Surrogate-model predictions for materials that may not exist (not calculations)

Crystal  Space group  Functional  Remark  Result
Cu6Dy9Er3Rh2  P-3, #147  ML-r2SCAN  4f moments left out  transport spin polarization -5 %
MnSn2S4  Cmmm  ML-r2SCAN  -  inverse volume compressibility 43 GPa
Cr(110) on a Ta-terminated CuAl2-structured Ta2B(001) substrate  -  ML-r2SCAN+rVV10  this method failed a lab check  adhesion work (no more than twice the surface energy of the metal) 4.6 J m⁻²
BiSe5Sn2Y  Cmc2_1, #36  ML-r2SCAN+rVV10 shifted to the HSE06 gap  -  energy at which direct absorption first reaches 1 per micrometre 1.4 eV